Estimates from a network trained on simulations for possibly hypothetical materials (not calculations):

When columbite-type ZnV2O6 is calculated with ML-DFT-r2SCAN, the hole mass is 3.24 m_e. When amorphous Se63Mg30Zr7 oxide is calculated with ML-r²SCAN+rVV10 (remark: a learned potential made the glass), the Young's modulus is 50.9 GPa. We ran ML-DFT-r2SCAN on CsZn2H5 [C2, no. 5] and found that its predicted band gap is 3.69 eV. We ran ML-DFT-r2SCAN on MoIr3 in contact with ZnTe(110) and found that its interface energy is 1.64 J/m². We ran ML-DFT-PBEsol on the (001) face of Zr2Hg3 [I4/mmm, no. 139] and found that its surface energy is 0.90 J/m². We ran ML-DFT-HSE06 on RaBi2O4 [R-3m, no. 166] and found that its predicted band gap is 3.36 eV. We ran ML-DFT-HSE06 on K3ScOs2O9 [P-3m1, no. 164] and found that its predicted band gap is 0.00 eV. When an isolated Au solute atom in Ga [I4/mmm, no. 139] is calculated with ML-DFT-r2SCAN, the heat of solution from its element is 0.01 eV. We ran ML-HSE06 + SOC on a SiGe (Ge content 65.625%)/AlGaAs (Al content 75%) heterostructure on a (001) ZnSe substrate (remark: this method failed a lab check) and found that its electron barrier from the first layer into the second is 0.20 eV. When C23H27BrO4 [R3m, no. 160] is calculated with ML-r²SCAN+rVV10, the hole mass is 14.2 m_e. When Ti6Ni16Si7 [Fm-3m, no. 225] is calculated with ML-DFT-r2SCAN, the bulk modulus is 211 GPa. We ran ML-DFT-r2SCAN on GaSiSe2N [C2/m, no. 12] and found that its shear modulus is 21.5 GPa. We ran ML-DFT-r2SCAN on Na4Zn7Sn6Sb10 [R3m, no. 160] and found that its mean lattice thermal conductivity with one isotope of each element at 300 K by the Boltzmann equation in r2SCAN is 0.71 W/(m K). We ran ML-DFT-r2SCAN on Rb2Cs3OsO6 [C2/m] and found that its hole mass is 10.9 m_e. We ran ML-DFT-r2SCAN on the (100) face of Mg8SnBi2 [C2/m, no. 12] and found that its work function is 3.58 eV. We ran ML-r²SCAN+rVV10 on La3Ti [Pm-3m, no. 221] and found that its shear modulus is 18.0 GPa.